Output of a DFT surrogate for possibly hypothetical materials (not calculations)

Within ML-r2SCAN with HSE06 band edges, Br on Se's site in GePSe (space group P21/c) (remark: further charges may be stable) is found to have an E(0/1+) - E_VBM of 1.06 eV.

Within ML-r2SCAN with HSE06 band edges, a Hf atom occupying a Sc lattice site in orthorhombic scandium(III) selenide (space group Fddd) (remark: further charges may be stable) is found to have an E(0/1+) - E_VBM of 1.44 eV.

An Au-on-Se antisite defect in hexagonal Tl₄Au₆Se₅ (space group P6̄2c) was studied in ML-DFT-HSE06 (remark: further charges may be stable), where its E(0/1+) - E_VBM equals 0.45 eV.

S on Ge's site in MgGeSb2 (space group I-42d) was studied in ML-r2SCAN+rVV10 with HSE06 band edges (remark: further charges may be stable), where its E(0/1+) - E_VBM equals 0.21 eV.

Within ML-DFT-HSE06, a F atom occupying an O lattice site in orthorhombic rhodium(III) oxide (space group Pbcn) (remark: further charges may be stable) is found to have an E(0/1+) - E_VBM of 2.03 eV.

A P-on-As antisite defect in trigonal CsTh₂As₂P (space group P3m1) was studied in ML-r2SCAN+rVV10 with HSE06 band edges (remark: further charges may be stable), where its E(0/1+) - E_VBM equals 0.05 eV.

An interstitial H atom in orthorhombic Ca₂ZnAs₂ (space group Ibam) was studied in ML-DFT-HSE06 (remark: further charges may be stable), where its E(0/1+) - E_VBM equals 0.55 eV.

Within ML-DFT-HSE06, an interstitial H atom in orthorhombic BaSnS₃ (space group Pnma) (remark: further charges may be stable) is found to have an E(0/1+) - E_VBM of 1.67 eV.